At the ML-r2SCAN with HSE06 band edges level, a Pd3P/AlN (000-1) Schottky junction (remark: this method failed a lab check) shows an n-SBH of 3.2 eV. At the ML-HSEsol level, Be2TaNi3As4 (P-42m, no. 111) (remark: without LO-TO splitting) shows a highest optical phonon frequency at Γ of 492 cm^-1.